Estimates for ideal, clean interfaces

Crystal	Method	W_sep [J/m²]
Co(111) (Fm3̄m)/TaRu(101) (P4/mmm) interface	surrogate r²SCAN+rVV10	4.6